According to ML-r2SCAN+U, NiCuO<sub>2</sub> (space group #53) has a constant-volume specific heat capacity at 298 K of 0.51 J g⁻¹ K⁻¹.
At the ML-r2SCAN meta-GGA level, K3OF5 (space group P4/mbm) shows a constant-volume specific heat capacity at 298 K of 0.88 J g⁻¹ K⁻¹.
At the ML-r2SCAN+rVV10 level, GaCa<sub>2</sub>LiTe<sub>4</sub> (space group #121) shows a constant-volume specific heat capacity at 298 K of 0.29 J g⁻¹ K⁻¹.
According to ML-r2SCAN+rVV10, Sr2CaTe3 (space group Immm) has a constant-volume specific heat capacity at 298 K of 0.24 J g⁻¹ K⁻¹.
At the ML-r2SCAN+U level, MoWGaO<sub>6</sub> (space group #7) shows a constant-volume specific heat capacity at 298 K of 0.38 J g⁻¹ K⁻¹.
According to ML-r2SCAN meta-GGA, Sc16O15 (space group R-3m) has a constant-volume specific heat capacity at 298 K of 0.65 J g⁻¹ K⁻¹.
At the ML-r2SCAN+U level, NiZnTiO<sub>4</sub> (space group #39) shows a constant-volume specific heat capacity at 298 K of 0.57 J g⁻¹ K⁻¹.
At the ML-r2SCAN meta-GGA level, Zr4Co3Ni (space group Im-3m) shows a constant-volume specific heat capacity at 298 K of 0.31 J g⁻¹ K⁻¹.
According to ML-r2SCAN meta-GGA, Ta<sub>2</sub>Ba<sub>4</sub>O<sub>9</sub> (space group #165) has a constant-volume specific heat capacity at 298 K of 0.29 J g⁻¹ K⁻¹.
At the ML-r2SCAN meta-GGA level, Pd<sub>2</sub>Nb<sub>4</sub>C (space group #227) shows a constant-volume specific heat capacity at 298 K of 0.26 J g⁻¹ K⁻¹.
At the ML-r2SCAN meta-GGA level, RhMo<sub>3</sub>ZrHf<sub>3</sub>N<sub>3</sub> (space group #123) shows a constant-volume specific heat capacity at 298 K of 0.22 J g⁻¹ K⁻¹.
At the ML-r2SCAN meta-GGA level, Cd<sub>7</sub>ZnO<sub>8</sub> (space group #156) shows a constant-volume specific heat capacity at 298 K of 0.35 J g⁻¹ K⁻¹.
According to ML-r2SCAN+U, Pd<sub>2</sub>MgAgO<sub>6</sub> (space group #12) has a constant-volume specific heat capacity at 298 K of 0.43 J g⁻¹ K⁻¹.
According to ML-r2SCAN meta-GGA, VCsP<sub>2</sub>O<sub>7</sub> (space group #5) has a constant-volume specific heat capacity at 298 K of 0.50 J g⁻¹ K⁻¹.
According to ML-r2SCAN meta-GGA, In<sub>3</sub>PdBa (space group #107) has a constant-volume specific heat capacity at 298 K of 0.21 J g⁻¹ K⁻¹.
At the ML-r2SCAN meta-GGA level, Sn<sub>3</sub>Zn<sub>2</sub>Hf<sub>2</sub>O<sub>12</sub> (space group #12) shows a constant-volume specific heat capacity at 298 K of 0.35 J g⁻¹ K⁻¹.
At the ML-r2SCAN+U level, CoKO<sub>2</sub> (space group #194) shows a constant-volume specific heat capacity at 298 K of 0.58 J g⁻¹ K⁻¹.
According to ML-r2SCAN meta-GGA, SnOHBr (space group #62) has a constant-volume specific heat capacity at 298 K of 0.36 J g⁻¹ K⁻¹.
According to ML-r2SCAN+U, CuMnO4 (space group I41/a) has a constant-volume specific heat capacity at 298 K of 0.61 J g⁻¹ K⁻¹.
According to ML-r2SCAN meta-GGA, Mg<sub>2</sub>Rh<sub>2</sub>In (space group #139) has a constant-volume specific heat capacity at 298 K of 0.31 J g⁻¹ K⁻¹.
According to ML-r2SCAN meta-GGA, LiSiLa6 (space group P4/mbm) has a constant-volume specific heat capacity at 298 K of 0.22 J g⁻¹ K⁻¹.
According to ML-r2SCAN meta-GGA, LuBO3 (space group Pnma) has a constant-volume specific heat capacity at 298 K of 0.35 J g⁻¹ K⁻¹.
According to ML-r2SCAN+U, ZnVGaO5 (space group P-1) has a constant-volume specific heat capacity at 298 K of 0.56 J g⁻¹ K⁻¹.
At the ML-r2SCAN meta-GGA level, KBiClF3 (space group P1) shows a constant-volume specific heat capacity at 298 K of 0.41 J g⁻¹ K⁻¹.